# Machine-learning estimates for known or invented materials (not first-principles results)

According to ML-r2SCAN+rVV10, cubic V₃Sn(100) grown on cubic RbCl(100) (remark: this method failed a lab check) has an ideal work of separation (W_sep) of 0.55 J m-2.

At the ML-r2SCAN+U, with HSE06's ε∞ level, S₂O₅Te (space group P2₁/c) shows a static relative permittivity of 9.8.

At the ML-DFT (r2SCAN) level, Ga₅Mg₂Ba₂KN₈ (space group P2/m) shows a formation enthalpy of -0.65 eV per atom.

At the ML-r2SCAN+rVV10 level, In₂GeSe₂ (space group P3̄m1) shows a bulk modulus K of 30.3 GPa.